The following values are all machine-learning estimates of the named functional's results, rather than calculations or measurements. Some random noise has been added.

For the nearest-neighbour configuration of Se occupying one S site and substitutional Zr on the Zn site in ZnS (F-43m), ML-HSE06 gives the binding energy (neutral pair relative to its separate neutral parts, positive if bound) as 0.9 eV.
Going by ML-HSE06, the neutral-state binding energy for substitutional S on the O site and one As atom in place of a host Ge atom in adjacent positions in the GeO2 (P42/mnm) lattice should be about 0.1 eV.
The ML-HSE06 result for the binding energy (separated minus paired, all defects neutral) of ZnSe containing the Sb-on-Se substitution and one O atom in an interstitial position as nearest neighbours is about 1.64 eV.
With the ML-HSE06 functional, the pairing energy (isolated neutral defects minus neutral pair, positive if bound) for AlN with one Sb atom in place of a host N atom sitting right next to a single Bi atom replacing N works out to about 1.70 eV.
Applied to one Zn atom in place of a host La atom and an interstitial Cl atom side by side in La2O3 (P-3m1), ML-HSE06 gives the binding energy (cost of moving the two defects far apart, all species neutral) as 1.74 eV.
We consider an interstitial vanadium atom paired with interstitial vanadium at nearest-neighbour distance in bulk 2H-WS2, for which the ML-HSE06 pair stabilization energy (energy saved by combining two neutral defects into a neutral complex) is 1.70 eV.
The ML-HSE06 functional places the binding energy for the Mn_Ga substitutional defect immediately neighbouring the Te-on-N substitution in wurtzite GaN (remark: all defects neutral) at 1.98 eV.
ML-HSE06 predicts the binding energy (drop in energy from two distant neutral defects to one neutral pair) for N occupying one O site immediately neighbouring the C-on-O substitution in HfO2 (P21/c) to be about 2.12 eV.
For the neutral binding energy (referenced to the two isolated neutral defects, positive if pairing is favoured) of the C_i defect with F at a site normally held by S as its nearest neighbour in bulk 2H-WS2, ML-HSE06 yields 2.6 eV.
Evaluating the defect-pair binding energy for the N_Te substitutional defect in the first coordination shell of a vacancy left by a missing Zn atom in ZnTe (F-43m) (remark: all defects neutral) with ML-HSE06 gives -0.26 eV.
System: substitutional Li on the Al site and Si on the O sublattice in adjacent positions in the α-Al2O3 lattice; functional: ML-HSE06; pair binding strength (energy by which the neutral pair lies below its separate neutral constituents): 4.6 eV.
For the defect binding energy (pair and separate parts all uncharged, positive means bound) of a vacant Si site paired with Ba occupying one Si site at nearest-neighbour distance in Si3N4, ML-HSE06 yields about 3.5 eV.
For a complex of interstitial Hf and Se substituting for As at nearest-neighbour separation in zinc-blende AlAs, the binding energy (cost of moving the two defects far apart, all species neutral) expected from ML-HSE06 is 0.0 eV.
